amorphous Si61Y39 oxynitride with 15% N
functional: ML-r²SCAN
remark: a learned potential made the glass
DC dielectric constant: 10

(ZnO)0.56(WO3)0.23(SiO2)0.21 glass
functional: ML-r²SCAN
remark: a learned potential made the glass
DC dielectric constant: 10

(HfO2)0.624(Lu2O3)0.274(SiO2)0.102 glass
functional: ML-r²SCAN
remark: a learned potential made the glass
DC dielectric constant: 16

(GeO2)0.489(TiO2)0.304(Ta2O5)0.087(WO3)0.12 glass
functional: ML-r²SCAN
remark: a learned potential made the glass
DC dielectric constant: 11

(P2O5)0.613(BaO)0.387 glass
functional: ML-r²SCAN
remark: a learned potential made the glass
DC dielectric constant: 7.0

(SiO2)0.864(B2O3)0.102(Al2O3)0.034 glass
functional: ML-r²SCAN
remark: a learned potential made the glass
DC dielectric constant: 3.8

amorphous In63La27Te10 oxide
functional: ML-r²SCAN
remark: a learned potential made the glass
DC dielectric constant: 19

amorphous Zn49W21Ca21In9 oxide
functional: ML-r²SCAN
remark: a learned potential made the glass
DC dielectric constant: 14